Properties predicted by machine learning for possibly hypothetical materials (not simulated directly):

With ML-r2SCAN and r2SCAN+rVV10, we obtain for Sn3C2S7O6F10 [R3m] an electronic permittivity of 2.9.
With ML-r2SCAN+rVV10 with HSE06 band edges, we obtain for the TaN(10-10) (P-6m2)/monoclinic GaTe(20-1) interface (remark: this method failed a lab check) an electron barrier of 1.7 eV.
With ML-r2SCAN+U, we obtain for gallium zirconium molybdenum oxide (GaZr<sub>7</sub>Mo<sub>8</sub>O<sub>32</sub>) [C2, #5] a hole mass of 6 m_e.
Calculations on the LaY<sub>0.75</sub>Al<sub>0.25</sub>O<sub>3</sub>/KTaO<sub>3</sub> heterojunction on a (001) BaSn<sub>0.5</sub>Ge<sub>0.5</sub>O<sub>3</sub> substrate with an ML model of a dielectric-dependent hybrid with spin–orbit coupling (remark: this method failed a lab check) yield a hole barrier from the first layer into the second of 0.0 eV.
Calculations on CuAl<sub>3</sub>Sb<sub>2</sub>Se<sub>2</sub> [P-4m2, #115] with ML-r2SCAN yield a static permittivity of 11.
With ML-r2SCAN+rVV10, we obtain for Ga4Al2O9 [C2/m] an energy of formation of -2.6 eV per atom.
Calculations on the LaPd<sub>5</sub>–BAs(001) interface with ML-r2SCAN with HSE06 band edges (remark: this method failed a lab check) yield an electron barrier of 1.4 eV.
With ML-r2SCAN, we obtain for Cs<sub>3</sub>Sr<sub>2</sub>AgTe<sub>3</sub>S [P2<sub>1</sub>/c, #14] a shear modulus of 10 GPa.
Calculations on magnesium thallium cadmium chloride (MgTl<sub>4</sub>CdCl<sub>16</sub>) [R-3, #148] with ML-r2SCAN+rVV10 yield a shear modulus of 9 GPa.
With ML-r2SCAN, we obtain for lanthanum copper oxide (LaCu<sub>3</sub>O<sub>6</sub>) [C2/m, #12] a mean electron mass of 2.3 electron masses.
Calculations on HgTiO3 [C2/m] with ML-HSEsol yield an energy of formation of -2.1 eV per atom.
With ML-r2SCAN, we obtain for strontium hafnium selenide (SrHfSe<sub>3</sub>) [I-4m2, #119] a hole mass of 0.6 m_e.
Calculations on Mg<sub>3</sub>MnSi<sub>2</sub>O<sub>8</sub> [Pmc2<sub>1</sub>, #26] with ML-r2SCAN+U, with HSE06's ε∞ yield a static permittivity of 7.
With ML-r2SCAN+rVV10, we obtain for rhombohedral NaLuS<sub>2</sub>(0001) deposited on rhombohedral Bi<sub>2</sub>Te<sub>3</sub>(0001) (remark: this method failed a lab check) a work of separation of 0.3 J/m².
With ML-r2SCAN+rVV10, we obtain for Os(0001)/BaO(110) (remark: this method failed a lab check) a work of separation of 1.3 J/m².
Calculations on crystalline HfNbN<sub>2</sub> on a-HfSiO<sub>4</sub> with ML-r2SCAN (remark: a learned potential made the glass) yield a unrelaxed work of separation of 0.7 J/m².
Calculations on monoclinic ZnWO<sub>4</sub>(010)/hexagonal MoSe<sub>2</sub>(0001) with ML-r2SCAN+rVV10 with HSE06 band edges yield a valence offset (film less substrate) of -2.6 eV.
With ML-r2SCAN, we obtain for NdMnSbS [P4/nmm, #129] (remark: without LO-TO splitting) a top optical phonon of 295 cm⁻¹.
Calculations on Sc4CoSn [C2/c] with ML-r2SCAN yield a plasma frequency of 1.7 eV.
Calculations on an Al<sub>Si</sub> center in lithium magnesium silicide (Li<sub>2</sub>MgSi) [P-43m, #215] (under the most favorable growth conditions for the defect) with ML-r2SCAN with HSE06 band edges (remark: further charges may be stable) yield a formation energy with Fermi level in mid gap of 0.5 eV.
With ML-r2SCAN with HSE06 band edges, we obtain for the VRh<sub>3</sub>–3C-SiC(110) interface (remark: this method failed a lab check) an electron barrier of 0.8 eV.
With ML-r2SCAN, we obtain for Y<sub>2</sub>NiGaB<sub>2</sub>N<sub>2</sub> [Pm, #6] a bulk modulus of 164 GPa.
With ML-r2SCAN+rVV10, we obtain for fcc Cu(111) deposited on tetragonal BaTiO<sub>3</sub>(110) (remark: this method failed a lab check) a work of separation of 1.0 J/m².
Calculations on the Al<sub>0.5</sub>In<sub>0.5</sub>As/Mg<sub>0.5</sub>Zn<sub>0.5</sub>S heterojunction on a (001) In<sub>0.875</sub>Al<sub>0.125</sub>P substrate with ML-HSE06 with spin–orbit coupling (remark: this method failed a lab check) yield a hole barrier from the first layer into the second of 1.5 eV.
Calculations on a-In<sub>2</sub>O<sub>3</sub>-ZnO-Ga<sub>2</sub>O<sub>3</sub> (molar ratio 36.7:43.8:19.5) with ML-r2SCAN+rVV10 (remark: a learned potential made the glass) yield a density of 6.2 g/cm³.
With ML-r2SCAN+U+rVV10, we obtain for manganese gallium fluoride (MnGa<sub>2</sub>F<sub>8</sub>) [C2/m, #12] a mean electron mass of 0.5 electron masses.
With ML-HSE06, we obtain for Sr<sub>2</sub>Mn<sub>2</sub>Sb<sub>2</sub>Se [R-3m, #166] an estimated band gap of 1.3 eV.
With ML-r2SCAN+rVV10 with HSE06 band edges, we obtain for sillenite Bi<sub>12</sub>GeO<sub>20</sub>(110)/cubic AlP(110) a valence offset (film less substrate) of -1.0 eV.
Calculations on a-B<sub>32</sub>H<sub>54</sub>Si<sub>14</sub> (density 2.527 g/cm³) with ML-r2SCAN+rVV10 (remark: a learned potential made the glass) yield a Young's modulus of 251 GPa.
With ML-r2SCAN+rVV10, we obtain for the (10-11) facet of CsRbB<sub>2</sub>Br<sub>8</sub> [P-3, #147] a surface energy of 0.1 J/m².
With ML-r2SCAN with HSE06 band edges, we obtain for Li on Cu's site in AgCuAsO4 [P21/c] (in the growth that favours it most) (remark: further charges may be stable) a formation energy with Fermi level in mid gap of 0.7 eV.
Calculations on a-TeO<sub>2</sub>–Bi<sub>2</sub>O<sub>3</sub>–TiO<sub>2</sub> (75.6 mol% TeO<sub>2</sub>, 16.3 mol% Bi<sub>2</sub>O<sub>3</sub>, 8.1 mol% TiO<sub>2</sub>) with ML-r2SCAN with HSE06's shift (remark: a learned potential made the glass; this method failed a lab check) yield an estimated Tauc gap of 3.6 eV.